A fitted model's guesses for possibly hypothetical materials (not calculations)

When LaPd5 in contact with InGaAs2 (001) is calculated with ML-r2SCAN with HSE06 band edges (remark: this method failed a lab check), the electron barrier is -0.10 eV.

We ran ML-r2SCAN with HSE06 band edges on ScB2 on H-terminated diamond(110) (remark: this method failed a lab check) and found that its electron barrier is 4.91 eV.

We ran ML-r2SCAN with HSE06 band edges on Er3Si5 on 4H-SiC(000-1) (remark: this method failed a lab check; 4f levels left out) and found that its electron barrier is 2.02 eV.

We ran ML-r2SCAN with HSE06 band edges on PtSn2 in contact with Si (100), with Y segregated at the interface (remark: this method failed a lab check) and found that its electron barrier is 0.45 eV.

We ran ML-r2SCAN with HSE06 band edges on ScCu in contact with GaN (0001) (remark: this method failed a lab check) and found that its electron barrier is 0.85 eV.

We ran ML-r2SCAN with HSE06 band edges on LaNi3 in contact with GaN (0001) (remark: this method failed a lab check) and found that its electron barrier is 0.68 eV.

When LaGa2 in contact with InAlAs2 (110) is calculated with ML-r2SCAN with HSE06 band edges (remark: this method failed a lab check), the electron barrier is 0.37 eV.

When WB on AlGaN2(000-1) is calculated with ML-r2SCAN with HSE06 band edges (remark: this method failed a lab check), the electron barrier is 1.27 eV.